Estimated by a model fitted to DFT

Compound	Space group	Case	Functional	Remark	Result
theta-Al<sub>2</sub>O<sub>3</sub>	C2/m, #12	I<sub>O</sub>-La<sub>Al</sub> associate	surrogate hybrid DFT (HSE06)	shallow levels aren't counted	charge-state transition level (1-/1+) referenced to the VBM 6.06 eV
HfO<sub>2</sub>	Pca2<sub>1</sub>, #29	V<sub>Hf</sub>-Be<sub>i</sub> associate	ML-estimated hybrid DFT (HSE06)	shallow levels aren't counted	charge-state transition level (0/1+) referenced to the VBM 1.26 eV